ML estimates

When amorphous As66Mg34 oxide is calculated with ML-r2SCAN meta-GGA (remark: a learned potential made the glass), the formation energy is -2.22 eV/atom.
We ran ML-r2SCAN on a learned potential's paths on oxygen interstitial migration in C1 O1 (space group No. 225) (ion charge: 3, path: the easiest) and found that its migration barrier is 0.55 eV.
When the InGaAs (In fraction 0.875)–In0.1875Al0.8125As0.5625Sb0.4375 heterointerface, (001) orientation, at the in-plane lattice constant of In0.375Al0.625As is calculated with ML-HSE06+SOC (remark: this method failed a lab check), the electron barrier from the first layer into the second is 1.04 eV.
When lithium stannate(001) (space group No. 12) is calculated with ML-r2SCAN+rVV10, the ionization energy is 5.09 eV.